Machine-learning estimates, not calculations

Q: What does ML-predicted r2SCAN+rVV10 give for cubic ThSe(100) on top of tetragonal SrWO4(001) (remark: this method failed a lab check: work of separation)?
A: The work of interfacial separation is 0.8 J/m^2.

Q: What does ML-predicted r2SCAN+rVV10 give for cubic VN(100) on top of cubic CrN(100) (remark: this method failed a lab check: work of separation)?
A: The work of interfacial separation is 3.9 J/m^2.

Q: What does ML-predicted r2SCAN+rVV10 give for F-43m CdS(110) on Fm-3m Na2Te(110)?
A: The work of interfacial separation is 0.5 J/m^2.

Q: What does ML-predicted r2SCAN+rVV10 give for orthorhombic CaSnO3(001) on top of cubic InSb(110)?
A: The work of interfacial separation is 0.8 J/m^2.